However they are worded, all statements below give machine-learned estimates of the named method's results, not calculations or measurements. Some random noise has been added.

Estimated r2SCAN predicts the relaxed work of separation (cost per unit area of detaching the film, with the impurity on the more favourable face) for W(110) on Nb2O5(111) (B-type pentoxide structure) with 1/4 ML of N where the two meet (remark: not checked against measurements) to be 1.0 J/m2.
Note that the estimated r2SCAN relaxed separation work for an interface holding 1.3e15 H atoms per square centimetre between Au(001) and VB(111) (CrB structure) (remark: not checked against measurements) is 1.0 J/m².
Property: relaxed adhesion energy (work per area to split the interface, minimized over which surface keeps the impurity); system: B-ended ZrB2(0001) (aluminium diboride structure) covered first with 7.7e14 S atoms per square centimetre and then with Pb(111) (remark: not checked against measurements); estimated r2SCAN value: 0.8 J/m2.
Property: relaxed separation work (lower of the values for leaving the impurity on the film or on the substrate); system: the Rh(111)-on-LiGaO2(010) (β-NaFeO2 structure) interface carrying Si impurities at 1.1e15 cm⁻² (remark: not checked against measurements); estimated r2SCAN value: 1.3 J/m2.
Estimated r2SCAN puts the work of adhesion (energy per area to part the interface into relaxed surfaces, leaving the impurity where the energy is lower) for a layer of Na(110) on a substrate of N-ended ε-TaN-type TaN(11-21) with H at a dose of 2.9e14 cm^-2 sandwiched between them (remark: not checked against measurements) at 1.3 J/m2.
The relaxed adhesion energy (work per area to split the interface, minimized over which surface keeps the impurity) that estimated r2SCAN assigns to an overlayer of Pt(111) on Pt-ended PtCoO2(0001) (delafossite structure) with an amount of F equivalent to 0.57 ML at the buried interface (remark: not checked against measurements) is about 1.4 J/m2.
The short answer is that the estimated r2SCAN relaxed work of separation (impurity left on the energetically preferred surface) for the Sc(0001)-on-B-ended ZrB2(0001) (aluminium diboride structure) interface carrying 1.2e15 atoms/cm² of Cl (remark: not checked against measurements) is about 0.02 J/m².
For a system consisting of TiAl(101) on La2SiO5(-101) (X1 oxyorthosilicate structure) with F impurities at 9.7e14 cm⁻² between them (remark: this method failed a lab check: a work of adhesion's change between two substrates), the estimated r2SCAN+rVV10 relaxed separation energy per unit area is 0.56 J/m2.
Using estimated r2SCAN+rVV10, we find that the work of separation (relaxed, with the impurity staying on whichever surface gives the lower energy) for Al(111) deposited over Mn impurities at 3.2e14 cm⁻² on V-ended VB2(0001) (aluminium diboride structure) (remark: this method has passed no lab check, and failed one on pairs that react) is 4.1 J/m².
Question: For the TiN(001)/YTaO4(010) (M′-fergusonite structure) boundary decorated with 3.7 H atoms per square nanometre (remark: not checked against measurements), what is the relaxed work of separation (cost per unit area of detaching the film, with the impurity on the more favourable face) in estimated r2SCAN? Answer: 0.4 J/m2.
The relaxed separation work (lower of the values for leaving the impurity on the film or on the substrate) for the Ru(0001)/anti-CdI2-type Ta2C(01-12) stack with C at 0.43 monolayer coverage between the layers (remark: not checked against measurements), according to estimated r2SCAN, is 3.5 J/m².
